Surrogate-model predictions

estimated r2SCAN+rVV10 run on R-3m KYS2(0001) on Cmcm La3TaO7(110) finished: work of separation = 1.72 J/m²
estimated r2SCAN+rVV10 run on Pt(111) (Fm-3m)/CrB4(001) (Pnnm) stack finished: work of separation = 4.7 J/m²
estimated r2SCAN+rVV10 run on F-43m ZnTe(110) on Pnma LaYO3(100) finished: work of separation = 1.16 J/m²
estimated r2SCAN+rVV10 run on MoGe2(001) (Pnma)/TiRu(110) (Pm-3m) stack finished: work of separation = 3.83 J/m²
estimated r2SCAN+rVV10 run on Fm-3m LaS(100) on P-62m Pd2Si(11-21) finished: work of separation = 1.84 J/m²
estimated r2SCAN+rVV10 run on P4/mmm FePt(001) on I-42m Zr3GeO8(001) (remark: this method failed a lab check: work of separation) finished: work of separation = 2.25 J/m²
estimated r2SCAN+rVV10 run on BaGeF6(01-12) (R-3m)/TbN(100) (Fm-3m) stack finished: work of separation = 0.87 J/m²
estimated r2SCAN+rVV10 run on P4/mbm Hf3Si2(100) on Pm-3n V3Sb(100) finished: work of separation = 3.82 J/m²
estimated r2SCAN+rVV10 run on C(110) (Fd-3m)/NaAlF4(010) (Cmcm) stack finished: work of separation = 0.31 J/m²
estimated r2SCAN+rVV10 run on YB12(110) (Fm-3m)/Ba3W2O9(01-12) (R-3c) stack (remark: this method failed a lab check: work of separation) finished: work of separation = 1.19 J/m²
estimated r2SCAN+rVV10 run on P6/mmm NbB2(10-11) on P-3m1 Mg3Sb2(0001) (remark: this method failed a lab check: work of separation) finished: work of separation = 1.41 J/m²
estimated r2SCAN+rVV10 run on Cu(111) (Fm-3m)/InGaO3(10-10) (P63/mmc) stack (remark: this method failed a lab check: work of separation) finished: work of separation = 1.22 J/m²
estimated r2SCAN+rVV10 run on O-terminated PtCoO2(01−11) with a Zr(0001) overlayer (remark: this method has passed no lab check, and failed one on pairs that react) finished: work of separation = 4.93 J/m²
estimated r2SCAN+rVV10 run on SrGa4(112) (I4/mmm)/Ti(0001) (P63/mmc) stack finished: work of separation = 2.78 J/m²
estimated r2SCAN+rVV10 run on Fm-3m LaBi(100) on Imm2 SrSi6N8(110) (remark: this method failed a lab check: work of separation) finished: work of separation = 1.86 J/m²
estimated r2SCAN+rVV10 run on PdCoO2(0001) (R-3m)/Ti2InN(0001) (P63/mmc) stack finished: work of separation = 6.81 J/m²